- 4H-SiC (000-1)–LaSi interface: ML-r²SCAN interface energy 1.77 J/m²